Surrogate-model predictions

* P63/mmc PdTe(10-10)/P63/mmc Zr(10-11): surrogate r2SCAN+rVV10 work of separation 3.25 J/m²